Machine-learning estimates, not calculations

crystal, theory, remark, result
SrCO3(100) (Pnma) on a SiO2(101) (P4_12_12) substrate, ML-r²SCAN+rVV10, -, interface separation energy 2.44 J/m²
TaMoN(001) (P4/nmm) on a Zr(0001) (P6_3/mmc) substrate, ML-r²SCAN+rVV10, -, interface separation energy 3.3 J/m²
Be(0001) (P6_3/mmc) on an Ag2SeO4(001) (Fddd) substrate, ML-r²SCAN+rVV10, this method failed a lab check: work of separation, interface separation energy 4.01 J/m²
Ba3SnO(100) (Pm-3m) on a Cu2ZnGeS4(001) (I-42m) substrate, ML-r²SCAN+rVV10, this method failed a lab check: work of separation, interface separation energy 2.19 J/m²
CuAu(101) on C(0001) (graphite structure), ML-r²SCAN+rVV10, this method failed its lab check, work of interfacial separation per unit area 0.45 J/m²
Fm-3m TaN(100) on P63/mmc MnSb(10-11), ML-r²SCAN+rVV10, -, interface separation energy 1.89 J/m²
Al(100) (Fm-3m) on a Ba2PdF6(100) (Cmce) substrate, ML-r²SCAN+rVV10, this method failed a lab check: work of separation, interface separation energy 1.09 J/m²
P-6m2 NbN(10-10) on P4/mmm MnPt(101), ML-r²SCAN+rVV10, -, interface separation energy 2.49 J/m²
ZrNi3(0001) (P6_3/mmc) on a BN(111)B (F-43m) substrate, ML-r²SCAN+rVV10, this method failed a lab check: work of separation, interface separation energy 4.09 J/m²
P4/mmm NbRu(101) on Pm-3m Ca3PN(100), ML-r²SCAN+rVV10, this method failed a lab check: work of separation, interface separation energy 2.23 J/m²
Cr(100) (Im-3m) on an As2Se3(010) (P2_1/c) substrate, ML-r²SCAN+rVV10, this method failed a lab check: work of separation, interface separation energy 2.56 J/m²
ZnPdF6(01-12) (R-3) on a K2SiF6(111) (Fm-3m) substrate, ML-r²SCAN+rVV10, -, interface separation energy 0.21 J/m²
P63/mmc BaAgP(10-10) on I4/mmm SnF4(001), ML-r²SCAN+rVV10, -, interface separation energy 0.37 J/m²
Sr2Ta2O7(010) (Cmcm) on an AgBr(100) (Fm-3m) substrate, ML-r²SCAN+rVV10, -, interface separation energy 0.5 J/m²
Co2Al9(101) (P2_1/c) on a K(111) (Im-3m) substrate, ML-r²SCAN+rVV10, -, interface separation energy 0.94 J/m²
TaS2(0001) (P6_3/mmc) on a LaB6(111) (Pm-3m) substrate, ML-r²SCAN+rVV10, -, interface separation energy 1.07 J/m²
ZrTe3(10-1) (P2_1/m) on an Ir2P(110) (Fm-3m) substrate, ML-r²SCAN+rVV10, -, interface separation energy 1.86 J/m²
Im-3m Fe(100) on P21/c MoO2(10-1), ML-r²SCAN+rVV10, -, interface separation energy 2.54 J/m²
NbGa3(101) (I4/mmm) on an Ag2F(01-11) (P-3m1) substrate, ML-r²SCAN+rVV10, -, interface separation energy 2.05 J/m²
4H-type SiC(11−20) with a Hf(0001) overlayer, ML-r²SCAN+rVV10, this method failed its lab check, work of interfacial separation per unit area 4.31 J/m²
P21/c Ca3WO6(010) on F-43m AlAs(110), ML-r²SCAN+rVV10, -, interface separation energy 1.86 J/m²
NdGa2(10-11) (P6/mmm) on a ZnO(0001)A (P6_3mc) substrate, ML-r²SCAN+rVV10, this method failed a lab check: work of separation, interface separation energy 2.73 J/m²
HfSe2(0001) (P-3m1) on a ZnGeO3(0001) (R-3) substrate, ML-r²SCAN+rVV10, -, interface separation energy 0.41 J/m²
TiSi2(021) (Cmcm) on a LiGa(111) (Fd-3m) substrate, ML-r²SCAN+rVV10, -, interface separation energy 1.48 J/m²
TbHg(111) (Pm-3m) on a Co2MnSi(111) (Fm-3m) substrate, ML-r²SCAN+rVV10, -, interface separation energy 3.56 J/m²
Pm-3m PrMg(100) on Fm-3m Co2MnSi(110), ML-r²SCAN+rVV10, -, interface separation energy 3.11 J/m²
ThTe(111) (Pm-3m) on a Cu3Au(111) (Pm-3m) substrate, ML-r²SCAN+rVV10, -, interface separation energy 2.78 J/m²
Bi2MgO6(100) (P4_2/mnm) on a BaS3(001) (P-42_1m) substrate, ML-r²SCAN+rVV10, -, interface separation energy 1.6 J/m²
K3Sb(0001) (P6_3/mmc) on a LaAlO3(10-11) (R-3c) substrate, ML-r²SCAN+rVV10, -, interface separation energy 0.81 J/m²
SiC(110) (F-43m) on a LiI(100) (Fm-3m) substrate, ML-r²SCAN+rVV10, -, interface separation energy 0.44 J/m²
Ta2B(101) with a Pd(111) overlayer, ML-r²SCAN+rVV10, "this method has passed no lab check, and failed one on pairs that react", work of interfacial separation per unit area 4.91 J/m²
NiAs(10-10) (P6_3/mmc) on an YRh2(110) (Fd-3m) substrate, ML-r²SCAN+rVV10, -, interface separation energy 2.88 J/m²